Estimated by a model fitted to DFT

When a Na atom occupying a Hf site beside a Li_Hf substitution in HfO2 (Pca21) is calculated with surrogate HSE06, the charge-neutral pair binding energy is 1.57 eV.